- rubidium niobate (RbNbO3) (C2/m): ML-r2SCAN meta-GGA G 26.0 GPa
- a-Si0.46Mg0.37Zr0.17O1.63: ML-r2SCAN+rVV10 (remark: a learned potential made the glass) density 3.22 g/cm³